Machine-learning estimates, not calculations

formula & functional & remark & interface separation energy [J m⁻²] \\
\hline
tetragonal AgGaS2 (110) with an orthorhombic PtSi (101) overlayer & ML-r2SCAN+rVV10 & this method failed a lab check: work of separation & 1.3 \\